These calculated values have been blurred a little, so none is exact

formula  symmetry  system  functional  remark  result
baddeleyite-type hafnium dioxide  -  N-Nb pair (Nᵢ–Nb_{Hf})  approximate hybrid DFT (HSE06)  Nb_Hf–N_i can rearrange into a lower defect; N_i can rearrange into a lower defect  binding energy (positive if they attract) (between neutral defects) 1.85 eV
4H-carborundum  P6₃mc, hexagonal  O-O pair (Oᵢ–Oᵢ)  approximate hybrid DFT (HSE06)  -  binding energy (positive if they attract) (O_i(0) + O_i(0) → O_i–O_i(0)) 0.78 eV
diamond cubic Si  Fd-3m  B on Si's site next to a vacancy of Si  approximate hybrid DFT (HSE06)  -  binding energy (positive if they attract) (B_Si(-1) + v_Si(0) → B_Si–v_Si(-1)) 0.01 eV